- Ce(111) on Ta2Si(101) (CuAl2 structure): ML-r2SCAN+rVV10 (remark: this method failed a lab check) interfacial work of separation 3.45 J/m²
- Fe2OsO6 (#187): ML-HSE06 estimated bandgap 0.07 eV
- Ba2RuO5 (#62): ML-r²SCAN electron band mass 6.7 m₀
- (100) CaRuRhB2 surface (#119): ML-r²SCAN vacuum work function 3.76 eV
- InxAl1−xAs (x = 0.5)/In0.3125Ga0.6875As0.125Sb0.875 interface, (001) orientation, at the in-plane lattice constant of InP: ML-HSE06 + spin-orbit coupling (remark: this method failed a lab check) CBO (In0.3125Ga0.6875As0.125Sb0.875 relative to In0.5Al0.5As) 0.11 eV
- La6Al3Ir4Rh2 (#71): ML-r²SCAN estimated bandgap 0.00 eV
- (0001) Ba2AsF surface (#186), from the bulk band edges: ML-r2SCAN+rVV10 ionisation energy 2.65 eV
- Pm-3m Mg3NF3(100)/Fd-3m Ge(110) stack: ML-r2SCAN+rVV10 (remark: this method failed a lab check) interfacial work of separation 0.62 J/m²
- Li3PaTe4 (#13): ML-r2SCAN+rVV10 electron band mass 16.0 m₀
- RbNaW2Se5 (C2/c), Na on Se's site, in the growth that favours it most: ML-r2SCAN with HSE06 band edges (remark: further charges may be stable) formation energy with the Fermi level at midgap 2.34 eV
- (100) H12C11SN2 surface (#15): ML-r2SCAN+rVV10 ionisation energy 4.85 eV
- Rb4Be3O5 (#15): ML-r²SCAN hole mass 12.7 m₀
- O3SbC (Pm-3m): ML-r²SCAN average linear thermal expansion coefficient at 300 K 19.6 ppm/K
- β-(InxGa1−x)2O3 (x = 0.25)/β-Al1.5In0.25Ga0.25O3 interface, (001) orientation, at the in-plane lattice constant of β-Al1.5Ga0.5O3: an ML model of a dielectric-dependent hybrid + spin-orbit coupling (remark: this method failed a lab check) CBO (β-Al1.5In0.25Ga0.25O3 relative to β-In0.5Ga1.5O3) 1.36 eV
- PaSbSe3S (#12): ML-r2SCAN and r2SCAN+rVV10 electronic contribution to the dielectric constant 9.9
- LiMg2O2F (#164): ML-HSE06 estimated bandgap 6.66 eV
- film of Fm-3m YB12(110) on Pbca PdSe2(001): ML-r2SCAN+rVV10 with HSE06 band edges (remark: this method failed a lab check) electron barrier height 0.42 eV
- Cs3KEu4Mo8O32 (C2): ML-r²SCAN bulk modulus B_0 43.2 GPa
- Pr5Si2O8(SeO3)3F (#2), substitutional N impurity at the O site (NO), under the most favorable growth conditions for the defect: ML-r2SCAN with HSE06 band edges (remark: further charges may be stable) formation energy with the Fermi level at midgap 3.23 eV
- (001) SrCuAl2Si surface (#107): ML-r²SCAN E_surf 1.04 J/m²
- P6/mmm YSi2(10-11) on I-42m Zr3GeO8(101): ML-r2SCAN+rVV10 (remark: this method failed a lab check) interfacial work of separation 1.42 J/m²
- Ba4PrYGa2Te10 (#4): ML-r²SCAN (remark: without LO-TO splitting) top zone-centre optical mode 224 cm^-1
- Si1−xGex (x = 0.9375)/Si1−xGex (x = 0.625) interface, (001) orientation, at the in-plane lattice constant of GaAs: ML-HSE06 + spin-orbit coupling (remark: this method failed a lab check) CBO (Si0.375Ge0.625 relative to Si0.0625Ge0.9375) -0.16 eV
- Cmcm Zr3AlN(010)/P21/c HfO2(11-1) stack, coincidence cell 2: ML-r2SCAN+rVV10 (remark: this method failed a lab check) interfacial work of separation 2.20 J/m²